These calculated values have been blurred a little, so none is exact.

Next is orthorhombic PtSi(100)/rhombohedral Ba3Nb2O8(0001) (remark: this method failed a lab check: a barrier's change between two metals on one substrate), where approximate r2SCAN+rVV10 with HSE06 band edges puts the hole barrier at 5.48 eV.
This section concerns AlAs0.625Sb0.375/In0.625Ga0.375As on InP(001), whose hole barrier from the first layer into the second in approximate HSE06 with spin–orbit coupling is 0.05 eV.
Estimated binding energy (positive if they attract) (Fermi level at the host's own trapped hole's level) for a F_{O}-V_{Y} pair in cubic yttrium(III) oxide (remark: the host may rearrange around F_O–v_Y(+2); the host may rearrange around v_Y(+2); a lower state of v_Y(+2) may be missing) (approximate HSE06): about -0.21 eV.
According to approximate r²SCAN, the lowest energy found relative to the nearest pair (charge 0, 4.67 Å apart) for a F_{O}-Ga_{Sn} pair in rutile stannic oxide (P4_2/mnm) equals about 0.4 eV.
Note on Li in an interfacial interstitial site of the Ge-on-Si(110) heterostructure (0.8×10¹⁴ atoms/cm²): segregation energy (from the interior of Ge) with approximate r²SCAN is about 0.02 eV.
The approximate r²SCAN data give the upper bound on the migration barrier (in all three dimensions) for Ge migration by the vacancy mechanism in TiSi2 (Fddd, C54, on Ti's site, paired with a vacancy of Ti) as 4.0 eV.
At the approximate r²SCAN level, the lowest energy found relative to the nearest pair (charge +1, 3.64 Å apart) for an O_{N}-Y_{Al} pair in wurtzite aluminium nitride is 0.72 eV.
Approximate r²SCAN predicts the top of the highest hop in which the guest moves for the cobalt–vacancy pair moving on the gold sublattice in fcc gold to be about 0.9 eV.
Note that the approximate r²SCAN segregation energy (from the interior of Al0.25Ga0.75As) for Al- or Ga-site Sc at the Al0.25Ga0.75As-on-GaAs(001) interface (0.78×10¹⁴ atoms/cm²) is 0.1 eV.
In this work, the metastable transition level above valence band (+6/+5) for a F_{O}-S_{O} pair in m-hafnium dioxide (remark: F_O–S_O(+5) may not be converged; a level of F_O–S_O may be missing) at the approximate r²SCAN level is about -0.96 eV.
Based on approximate r2SCAN+rVV10 with HSE06 band edges, the conduction offset (film less substrate) for cubic GaN(110) on top of B3 BeTe(110) is estimated at -1.72 eV.
With approximate HSE06, the binding energy (positive if they attract) (P_Te(-1) + H_i(+1) → P_Te–H_i(0)) for P on Te's site next to interstitial H in zinc-blende CdTe (F-43m) is about 1.53 eV.
Estimated migration barrier (within the (0 0 1) plane) for As migration by the vacancy mechanism in BN (P63/mmc, hexagonal, on N's site, paired with a vacancy of N, charge +1) (approximate HSE06): 5.39 eV.
The approximate HSE06 value of the binding energy (positive if they attract) (Mg_C(+1) + Sn_C(0) → Mg_C–Sn_C(+1)) for a Mg_{C}-Sn_{C} pair in cubic diamond (carbon) is 4.6 eV.
